crystal	symmetry	method	remark	highest-frequency Γ mode without LO–TO splitting [cm-1]
orthorhombic SnCo₃F₈	No. 21	ML-r2SCAN+U	without LO-TO splitting	477